Estimated by a model fitted to DFT

Compound; Space group; System; Theory; Result
β-Si3N4; -; first-neighbour pair formed by the Si_N substitutional defect and one As atom in place of a host N atom; ML-estimated HSE06; binding energy (Fermi level at the valence band's top) 0.45 eV
beta-Ga2O3; C2/m; nearest-neighbour pair of Li substituting for Ga and Mo occupying one Ga site; ML-HSE06; complex binding energy, Li_Ga(-2) + Mo_Ga(+1) → Li_Ga–Mo_Ga(-1) 1.05 eV
4H-SiC; -; S in place of one C atom beside Pd in place of one Si atom; estimated HSE06; complex binding energy for total charge +2 0.71 eV
bixbyite In2O3; -; Be at a site normally held by In adjacent to Mg occupying one In site; ML-predicted HSE06; charge-conserving binding energy for Be_In(0) + Mg_In(-1) → Be_In–Mg_In(-1) 0.21 eV
zinc-blende InP; -; C on In's site next to Hf on In's site; ML-HSE06; complex binding energy with E_F at the conduction band's bottom 0.59 eV
germanium; -; P_Ge-Co_i pair; estimated HSE06; binding energy (Fermi level at mid-gap) -0.37 eV
bulk 2H-MoS2; -; Mn on Mo's site next to interstitial K; ML-estimated HSE06; binding energy at E_F = the conduction band's bottom 0.55 eV
wurtzite GaN; -; substitutional Sc on the Ga sublattice next to a Cl interstitial; surrogate HSE06; binding energy associated with Sc_Ga(0) + Cl_i(-1) → Sc_Ga–Cl_i(-1) 0.66 eV
zinc-blende GaAs; -; C at a Ga site paired with Cu substituting for Ga; ML-estimated HSE06; binding energy of the complex formed via C_Ga(+1) + Cu_Ga(-1) → C_Ga–Cu_Ga(0) 0.55 eV
2H-WSe2; -; selenium vacancy defect adjacent to vanadium at an interstitial site; surrogate HSE; binding energy (positive if they attract) (Fermi level at the valence band's top) 0.81 eV
monoclinic HfO2; -; Be_Hf-Ta_Hf complex; ML-estimated HSE06; binding energy (attraction positive) for Be_Hf(0) + Ta_Hf(+1) → Be_Hf–Ta_Hf(+1) 0.32 eV
In0.5Ga0.5As, with In and Ga in alternate (001) planes (the real alloy is mostly random); -; Li in place of one In atom next to Si substituting for Ga; ML-HSE06; binding energy at E_F = the conduction band's bottom 0.56 eV
cubic BAs; -; nearest-neighbor pair of an O_As substitution and Be at a B site; estimated HSE06; complex binding energy, Be_B(-1) + O_As(0) → Be_B–O_As(-1) 1.19 eV
wurtzite AlN; -; single K interstitial directly beside substitutional W on the Al site; ML-predicted HSE06; binding energy of the neutral pair 1.97 eV
hexagonal La2O3; -; Hf at a site normally held by La with one Fe atom in an interstitial position as its nearest neighbour; ML-HSE06; binding energy (positive if they attract) (between neutral defects) 0.58 eV
Hf0.5Zr0.5O2 in hafnia's polar orthorhombic form, with Hf and Zr in alternate (001) planes; -; first-neighbour pair formed by the Mg-on-Hf substitution and the Zr monovacancy; ML-predicted HSE06; binding energy of the pair in charge state -3 0.24 eV